Values estimated by a neural network for possibly hypothetical materials

According to ML-r2SCAN meta-GGA, Ga4 Ge1 Y5 (space group #123) has a σ_abs/V for a small spherical nanoparticle in water at λ = 700–1350 nm of 3.42 μm²/μm³.